Rough figures, taken from calculations and perturbed at random.

For the shift of the electron barrier of wide sample 6 of the Si/amorphous Ti0.50Si0.50 junction with Si replaced by P at site 24 of the film (coordination shell of 7 Ti and 2 Si), approximate HSE06 (VASP, unrelaxed) yields 0.1 eV.
The table lists the approximate r2SCAN (Ansatz, on VASP's structure, k points: 4) shift of the electron barrier for sample 3 of the junction between Si0.5Ge0.5 and amorphous Ti0.62(Si,Ge)0.38 with S in place of Ge (atomic layer 3, site 3, first coordination shell: 1 Ti, 1 Ge, 2 Si) as -0.30 eV.
In this work, the shift of the electron barrier for a-Ti0.50(Si,Ge)0.50/Si0.5Ge0.5 interface model 7 with As_Ge in plane 1 (site 2, first shell of 2 Ge and 2 Si) at the approximate r2SCAN (VASP, relaxed, k points: 4) level is -0.29 eV.
Here the shift of the electron barrier for sample 19 of the contact of amorphous Ti0.50Si0.50 on silicon with Si replaced by S at plane 2, site 1 (4 Si neighbours) is given by approximate r2SCAN (Ansatz, on VASP's structure) as -0.38 eV.
This section concerns the Se_Si defect at film site 1 of Si/a-Ti0.50Si0.50 interface sample 13 (coordination environment: 3 Ti, 3 Si), whose shift of the electron barrier in approximate HSE06 + spin-orbit coupling is about 0.09 eV.
For sample 3 of the contact of amorphous Co0.50Si0.50 on silicon with Si replaced by B at plane 3, site 4 (4 Si neighbours), the shift of the electron barrier expected from approximate r2SCAN (VASP, relaxed) is 0.57 eV.
The shift of the electron barrier that approximate HSE06 + spin-orbit coupling assigns to Sb_Ge at the a-Ti0.50(Si,Ge)0.50/Si0.5Ge0.5 interface (wide sample 9, plane 2, site 7, neighbors: 1 Ti, 2 Ge, 1 Si) is about -0.34 eV.
Note on wide sample 9 of an amorphous Ti0.50(Si,Ge)0.50 contact on Si0.5Ge0.5 with Ga in place of Si at site 2 of atomic layer 1 (neighboring atoms: 1 Ti, 1 Ge and 3 Si): shift of the electron barrier with approximate HSE06 + spin-orbit coupling is -0.01 eV.
For the aluminum impurity occupying silicon site 3 in plane 5, surrounded by 4 Si, at an amorphous Ti0.50Si0.50 contact on silicon (wide sample 3), the approximate r2SCAN (VASP, unrelaxed, k points: 3) shift of the electron barrier is 0.4 eV.
The approximate r2SCAN (VASP, unrelaxed, k points: 2) functional places the shift of the electron barrier for Si-site P at the junction of amorphous Ni0.50Si0.50 with Si (sample no. 2, layer 1, site no. 3, local environment: 2 Ni, 2 Si) at about -0.3 eV.
For sample 2 of the junction between Si0.5Ge0.5 and amorphous Ti0.50(Si,Ge)0.50 with Se in place of Ge (atomic layer 1, site 2, first coordination shell: 3 Ti, 2 Ge, 1 Si), the approximate r2SCAN (VASP, relaxed) shift of the electron barrier is about -0.09 eV.
The short answer is that the approximate r2SCAN (VASP, relaxed) shift of the electron barrier for the As_Ge substitutional defect with 2 Ti, 2 Ge and 2 Si neighbours in the a-Ti0.50(Si,Ge)0.50 contact layer on Si0.5Ge0.5 (site 5 of sample 11) is 0.02 eV.
Checked the approximate r2SCAN (VASP, relaxed) shift of the electron barrier for Ga for Si in plane 2 (site 3, with 2 Ge and 2 Si as neighbours) at a contact of amorphous Ti0.50(Si,Ge)0.50 on Si0.5Ge0.5, wide sample 6 and got about 0.26 eV.
For B for Si in plane 4 (site 2, with 4 Si as neighbours) at a contact of amorphous Ti0.50Si0.50 on Si, sample 10, approximate r2SCAN (Ansatz, on VASP's structure) gives the shift of the electron barrier as 0.6 eV.
The value we adopt for the approximate r2SCAN (Ansatz, unrelaxed) shift of the electron barrier of Si-site P at the junction of amorphous Ni0.50Si0.50 with Si (sample no. 2, layer 2, site no. 4, local environment: 1 Ni, 4 Si) is about -0.40 eV.
